Within ML-DFT (r2SCAN), the neutral S vacancy in Ho<sub>3</sub>AgS<sub>5</sub> (Pnma) (S-rich) is found to have a formation energy of 2.7 eV.

The neutral Se vacancy in YbY<sub>2</sub>InSe<sub>6</sub> (R3) (Se-rich) was studied in ML-DFT (r2SCAN), where its formation energy equals 1.6 eV.

Within ML-r2SCAN+rVV10, the neutral Mn vacancy in MnGa<sub>2</sub>S<sub>4</sub> (I-42m) (Mn-rich) is found to have a formation energy of 3.7 eV.

A neutral O vacancy in Na2BiTaO6 (P21/c) (O-rich) was studied in ML-DFT (r2SCAN), where its formation energy equals 1.8 eV.

Within ML-DFT (r2SCAN), a neutral Mn vacancy in Mn3AlN (Pm-3m) (Mn-rich) is found to have a formation energy of 1.0 eV.

Within ML-DFT (r2SCAN), the neutral Co vacancy in CoIrPt<sub>2</sub> (P4/mmm) (Co-rich) is found to have a formation energy of 1.3 eV.

Within ML-DFT (r2SCAN), a neutral O vacancy in BaFe4O7 (P63/m) (O-rich) is found to have a formation energy of 3.9 eV.

The neutral Y vacancy in YCaO<sub>2</sub> (R-3m) (Y-rich) was studied in ML-r2SCAN+rVV10, where its formation energy equals 1.8 eV.

Within ML-DFT (r2SCAN), a neutral Ga vacancy in Ga5Al3 (Cmmm) (Ga-rich) is found to have a formation energy of -0.1 eV.

Within ML-DFT (r2SCAN), the neutral S vacancy in Ag<sub>3</sub>AuSeS (I2<sub>1</sub>3) (S-rich) is found to have a formation energy of 1.5 eV.

Within ML-hybrid DFT (HSE06), the neutral Te vacancy in Na<sub>2</sub>CdMnTe<sub>4</sub> (I-4) (Te-rich) is found to have a formation energy of 1.1 eV.

Within ML-DFT (r2SCAN), the neutral Ni vacancy in NiSb<sub>2</sub> (Pa-3) (Ni-rich) is found to have a formation energy of 1.8 eV.